BGaBrCl3 in P1, no. 1 by ML-r²SCAN+rVV10 => zone-center wavenumber νLO of the highest longitudinal mode 881 1/cm
SrCeF6 in Fm-3m, no. 225 by ML-r2SCAN meta-GGA => zone-center wavenumber νLO of the highest longitudinal mode 549 1/cm